amorphous Sn36Si19Se45; ML-r2SCAN+rVV10 (remark: a learned potential made the glass); formation energy: -0.20 eV atom⁻¹
amorphous As29Sb12Se59; ML-r2SCAN+rVV10 (remark: a learned potential made the glass); formation energy: -0.07 eV atom⁻¹
amorphous ZrO2-TiO2-HfO2 (31 mol% TiO2 and 9 mol% HfO2, balance ZrO2); ML-r2SCAN+rVV10 (remark: a learned potential made the glass); formation energy: -3.57 eV atom⁻¹
amorphous C43Nb39H18 (2.896 g/cc); ML-r2SCAN+rVV10 (remark: a learned potential made the glass); formation energy: 0.14 eV atom⁻¹
amorphous Te42As24Si19Ga15; ML-r2SCAN+rVV10 (remark: a learned potential made the glass); formation energy: -0.05 eV atom⁻¹
amorphous Ga79H21 at 2.171 g/cm³; ML-r2SCAN+rVV10 (remark: a learned potential made the glass); formation energy: 0.11 eV atom⁻¹
amorphous GeO2-SrO-Nb2O5 (molar ratio 62.9:35.5:1.5); ML-r2SCAN+rVV10 (remark: a learned potential made the glass); formation energy: -2.28 eV atom⁻¹
amorphous Ti0.83W0.17O0.63N1.03; ML-r2SCAN+rVV10 (remark: a learned potential made the glass); formation energy: -1.98 eV atom⁻¹
amorphous S54Ti20Si17Te9; ML-r2SCAN+rVV10 (remark: a learned potential made the glass); formation energy: -0.88 eV atom⁻¹
amorphous Si90Al10 oxynitride with 29% N; ML-r2SCAN+rVV10 (remark: a learned potential made the glass); formation energy: -2.33 eV atom⁻¹
amorphous Fe48B27W25; ML-r2SCAN (remark: a learned potential made the glass); formation energy: 0.09 eV atom⁻¹
amorphous Ta45Te47Se8; ML-r2SCAN+rVV10 (remark: a learned potential made the glass); formation energy: -0.26 eV atom⁻¹
amorphous Si0.93Al0.07O1.2N0.51; ML-r2SCAN+rVV10 (remark: a learned potential made the glass); formation energy: -2.30 eV atom⁻¹
amorphous BO1.27N0.16; ML-r2SCAN+rVV10 (remark: a learned potential made the glass); formation energy: -2.35 eV atom⁻¹
amorphous Si66S19Te15; ML-r2SCAN+rVV10 (remark: a learned potential made the glass); formation energy: -0.05 eV atom⁻¹
amorphous ZnO-SiO2 (molar ratio 57:43); ML-r2SCAN+rVV10 (remark: a learned potential made the glass); formation energy: -2.31 eV atom⁻¹